rhombohedral ordered Sn₀.₁₂₅Ge₀.₈₇₅Te (R3m) / ML-r2SCAN and r2SCAN+rVV10 / electronic permittivity 31.7